Task: estimate the ML-r2SCAN+rVV10 result for AgSc<sub>2</sub>NaTe<sub>2</sub>Se<sub>2</sub> (space group C2/m, #12) (at T = 300 K).
Answer: lattice thermal diffusivity 0.69 mm²/s

Task: estimate the ML-DFT (r2SCAN) result for GaCoTa (space group F-43m, #216) (at T = 300 K).
Answer: lattice thermal diffusivity 6.8 mm²/s

Q: What does ML-DFT (r2SCAN) give for BaIn<sub>2</sub>P<sub>4</sub>O<sub>14</sub> (space group C2/c, #15) (at T = 300 K)?
A: The lattice thermal diffusivity is 0.63 mm²/s.

Q: What does ML-DFT (r2SCAN) give for Ca<sub>2</sub>BaN<sub>2</sub> (space group P-3m1, #164) (at T = 300 K)?
A: The lattice thermal diffusivity is 1.43 mm²/s.

Task: estimate the ML-DFT (r2SCAN) result for Ag<sub>2</sub>TlAsS<sub>4</sub> (space group Pmc2<sub>1</sub>, #26) (at T = 300 K).
Answer: lattice thermal diffusivity 0.280 mm²/s

Q: What does ML-DFT (r2SCAN) give for HScSi<sub>2</sub>O<sub>6</sub> (space group C2/c, #15) (at T = 300 K)?
A: The lattice thermal diffusivity is 3.15 mm²/s.

Q: What does ML-r2SCAN+U give for HgCuO<sub>2</sub> (space group P4<sub>1</sub>2<sub>1</sub>2, #92) (at T = 300 K)?
A: The lattice thermal diffusivity is 1.96 mm²/s.

Q: What does ML-r2SCAN+rVV10 give for Ba2Ag2ThSe5 (space group C2/m) (at 300 K)?
A: The lattice thermal diffusivity is 0.79 mm²/s.

Task: estimate the ML-r2SCAN+rVV10 result for Ba<sub>4</sub>Sb<sub>4</sub>P<sub>2</sub>S<sub>7</sub> (space group Fd-3m, #227) (at T = 300 K).
Answer: lattice thermal diffusivity 0.50 mm²/s

Task: estimate the ML-DFT (r2SCAN) result for PdNa<sub>2</sub>H<sub>2</sub>F<sub>8</sub> (space group P1, #1) (at T = 300 K).
Answer: lattice thermal diffusivity 0.57 mm²/s

Q: What does ML-r2SCAN+rVV10 give for La2Br5 (space group P21/m) (at 300 K)?
A: The lattice thermal diffusivity is 1.16 mm²/s.

Task: estimate the ML-DFT (r2SCAN) result for CaTi(InO3)2 (space group R-3) (at 300 K).
Answer: lattice thermal diffusivity 2.89 mm²/s

Q: What does ML-DFT (r2SCAN) give for SrAlBO<sub>3</sub>F<sub>2</sub> (space group P-62c, #190) (at T = 300 K)?
A: The lattice thermal diffusivity is 0.78 mm²/s.

Q: What does ML-DFT (r2SCAN) give for Al<sub>2</sub>SrS<sub>4</sub> (space group Fddd, #70) (at T = 300 K)?
A: The lattice thermal diffusivity is 2.07 mm²/s.

Task: estimate the ML-r2SCAN+U result for PdWO4 (space group C2/c) (at 300 K).
Answer: lattice thermal diffusivity 3.14 mm²/s

Task: estimate the ML-r2SCAN+rVV10 result for Ca<sub>3</sub>Te<sub>4</sub>I<sub>2</sub> (space group C2/c, #15) (at T = 300 K).
Answer: lattice thermal diffusivity 0.65 mm²/s

Q: What does ML-r2SCAN+U give for NbVO4 (space group P21/c) (at 300 K)?
A: The lattice thermal diffusivity is 3.22 mm²/s.

Task: estimate the ML-r2SCAN+U result for FeV<sub>2</sub>AlP<sub>4</sub>O<sub>14</sub> (space group P2/m, #10) (at T = 300 K).
Answer: lattice thermal diffusivity 2.82 mm²/s

Q: What does ML-r2SCAN+U give for Mn<sub>2</sub>Y<sub>2</sub>O<sub>7</sub> (space group P6<sub>3</sub>, #173) (at T = 300 K)?
A: The lattice thermal diffusivity is 1.55 mm²/s.

Task: estimate the ML-r2SCAN+rVV10 result for RbNdSe2 (space group R-3m) (at 300 K).
Answer: lattice thermal diffusivity 2.67 mm²/s

Q: What does ML-r2SCAN+U give for Ni<sub>3</sub>V<sub>4</sub>Ta<sub>2</sub>S<sub>4</sub>Cl<sub>2</sub>O<sub>19</sub> (space group P-1, #2) (at T = 300 K)?
A: The lattice thermal diffusivity is 1.28 mm²/s.

Task: estimate the ML-r2SCAN+rVV10 result for Ba<sub>2</sub>RaTl<sub>3</sub>PAu<sub>2</sub>S<sub>12</sub> (space group C2/m, #12) (at T = 300 K).
Answer: lattice thermal diffusivity 0.280 mm²/s

Task: estimate the ML-r2SCAN+rVV10 result for Ca<sub>3</sub>MgSe<sub>4</sub> (space group P6<sub>3</sub>/mmc, #194) (at T = 300 K).
Answer: lattice thermal diffusivity 2.49 mm²/s

Task: estimate the ML-DFT (r2SCAN) result for Nb<sub>4</sub>CaSr<sub>7</sub>N<sub>4</sub>O<sub>12</sub> (space group Cmc2<sub>1</sub>, #36) (at T = 300 K).
Answer: lattice thermal diffusivity 0.98 mm²/s